Estimates for ideal, clean interfaces

crystal & theory & remark & separation work [J m-2] \\
\hline
R-3c Fe2O3(01-12) on P63mc AlN(11-20) & ML-predicted r2SCAN+rVV10 & - & 3.5 \\
V3Si(100) deposited on BaS(100) & ML-predicted r2SCAN+rVV10 & this method failed a lab check: work of separation & 1.8 \\
SnO(001) deposited on InPO4(011) & ML-predicted r2SCAN+rVV10 & - & 0.6 \\
Mo2GaC(0001) deposited on Hf2Ge(112) & ML-predicted r2SCAN+rVV10 & - & 4.4 \\